Fm-3m Na2O(111) on F-43m SiC(100) was studied in ML-r2SCAN+rVV10 with HSE06 band edges, where its valence band offset ΔEv (positive if lower in SiC) equals -0.47 eV.